Estimated by a model fitted to DFT

compound  theory  remark  result
nickel monoaluminide (110)/ditungsten carbide (101) (ζ-Fe2N structure) interface  estimated r2SCAN+rVV10  this method has passed no lab check, and failed one on pairs that react  reversible work per unit area to separate the interface into two free surfaces 3.16 J/m^2
cubic sodium(100)/tetragonal rubidium azide (001)  estimated r2SCAN+rVV10  this method failed a lab check: work of separation  work per unit area to separate the interface into two free surfaces 0.43 J/m^2
monoclinic niobium diantimonide (001)/cubic rubidium calcium fluoride (110)  estimated r2SCAN+rVV10  this method failed a lab check: work of separation  work per unit area to separate the interface into two free surfaces 1.02 J/m^2
hexagonal Pt<sub>2</sub>B(0001)/orthorhombic RbO(011)  estimated r2SCAN+rVV10  this method failed a lab check: work of separation  work per unit area to separate the interface into two free surfaces 0.81 J/m^2
P4/mmm TiAl(001) on Im-3m Fe(100)  estimated r2SCAN+rVV10  -  work per unit area to separate the interface into two free surfaces 5.65 J/m^2
P63/mmc Co(0001) on Pm-3m Cu3Au(111)  estimated r2SCAN+rVV10  -  work per unit area to separate the interface into two free surfaces 3.28 J/m^2
platinum(001)/dinickel silicide (101) (Co2Si structure) interface  estimated r2SCAN+rVV10  this method has passed no lab check, and failed one on pairs that react  reversible work per unit area to separate the interface into two free surfaces 4.49 J/m^2
trigonal Ti<sub>3</sub>O(0001)/rhombohedral ferric oxide (0001)  estimated r2SCAN+rVV10  this method failed a lab check: work of separation  work per unit area to separate the interface into two free surfaces 3.83 J/m^2
hexagonal thallium indium disulfide (10-12)/cubic lithium hydride (100)  estimated r2SCAN+rVV10  -  work per unit area to separate the interface into two free surfaces 0.35 J/m^2
tetragonal NbPd<sub>3</sub>(112)/orthorhombic ruthenium diboride (110)  estimated r2SCAN+rVV10  -  work per unit area to separate the interface into two free surfaces 4.07 J/m^2
I4/mmm Ba4Sb2O(001) on Cmc21 Bi2SiO5(100)  estimated r2SCAN+rVV10  -  work per unit area to separate the interface into two free surfaces 1.46 J/m^2
cubic calcium(110)/orthorhombic Ba<sub>2</sub>ZnAs<sub>2</sub>(110)  estimated r2SCAN+rVV10  this method failed a lab check: work of separation  work per unit area to separate the interface into two free surfaces 0.82 J/m^2
tetragonal MnIr(110)/cubic K<sub>2</sub>Pt(111)  estimated r2SCAN+rVV10  this method failed a lab check: work of separation  work per unit area to separate the interface into two free surfaces 1.52 J/m^2
cubic LuMg(100)/cubic silver(110)  estimated r2SCAN+rVV10  -  work per unit area to separate the interface into two free surfaces 2.79 J/m^2
tetragonal OsAl<sub>2</sub>(001)/tetragonal barium trisulfide (001)  estimated r2SCAN+rVV10  -  work per unit area to separate the interface into two free surfaces 1.76 J/m^2
zirconium(0001)/lanthanum scandate (100) (orthorhombic perovskite structure) interface  estimated r2SCAN+rVV10  this method failed a lab check: a work of adhesion's change between two substrates  reversible work per unit area to separate the interface into two free surfaces 2.16 J/m^2
Fd-3m TiW(110) [bcc (110)] on Pm-3m LuMg(100)  estimated r2SCAN+rVV10  -  work per unit area to separate the interface into two free surfaces 3.02 J/m^2
tetragonal thulium oxyiodide (001)/orthorhombic calcium titanate (010)  estimated r2SCAN+rVV10  -  work per unit area to separate the interface into two free surfaces 0.45 J/m^2
cubic TmMg(110)/cubic ScAuSn(110)  estimated r2SCAN+rVV10  this method failed a lab check: work of separation  work per unit area to separate the interface into two free surfaces 2.56 J/m^2
palladium(001)/TaN-terminated tantalum nitride (11−21) (ε-TaN structure) interface  estimated r2SCAN+rVV10  this method has passed no lab check, and failed one on pairs that react  reversible work per unit area to separate the interface into two free surfaces 3.78 J/m^2
cubic triiron aluminide (111)/rhombohedral nickel(II) sulfide (02-21)  estimated r2SCAN+rVV10  -  work per unit area to separate the interface into two free surfaces 3.22 J/m^2
hexagonal copper scandium oxide (10-10)/orthorhombic strontium zinc oxide (001)  estimated r2SCAN+rVV10  -  work per unit area to separate the interface into two free surfaces 1.97 J/m^2
tin(100)/yttrium fluoride (111) (β-YF3 structure) interface  estimated r2SCAN+rVV10  this method failed a lab check: a work of adhesion's change between two substrates  reversible work per unit area to separate the interface into two free surfaces 0.34 J/m^2
rhombohedral PdCoO<sub>2</sub>(01-12)/hexagonal gallium(II) sulfide (0001)  estimated r2SCAN+rVV10  this method failed a lab check: work of separation  work per unit area to separate the interface into two free surfaces 0.53 J/m^2
P213 CoSi(100) on Pnnm RuAs2(101)  estimated r2SCAN+rVV10  this method failed a lab check: work of separation  work per unit area to separate the interface into two free surfaces 2.9 J/m^2
P-6m2 WN(0001) on I4/mcm Ta5Ge3(101)  estimated r2SCAN+rVV10  -  work per unit area to separate the interface into two free surfaces 5.68 J/m^2
cubic Nb<sub>3</sub>Pt(111)/trigonal SrMg<sub>2</sub>N<sub>2</sub>(0001)  estimated r2SCAN+rVV10  this method failed a lab check: work of separation  work per unit area to separate the interface into two free surfaces 3.07 J/m^2
hexagonal Ta<sub>2</sub>GaC(0001)/tetragonal MnIr(101)  estimated r2SCAN+rVV10  -  work per unit area to separate the interface into two free surfaces 5.06 J/m^2
W(110) on BaWO4(001) (scheelite structure)  estimated r2SCAN+rVV10  this method failed a lab check: a work of adhesion's change between two substrates  reversible work per unit area to separate the interface into two free surfaces 1.2 J/m^2
cubic ZrRu(110)/cubic PrCd(100)  estimated r2SCAN+rVV10  -  work per unit area to separate the interface into two free surfaces 2.73 J/m^2
cubic YPd<sub>3</sub>(111)/cubic iridium(100)  estimated r2SCAN+rVV10  -  work per unit area to separate the interface into two free surfaces 4.13 J/m^2
P63/mmc Co(10-10) on I4/mcm CuAl2(110)  estimated r2SCAN+rVV10  -  work per unit area to separate the interface into two free surfaces 3.95 J/m^2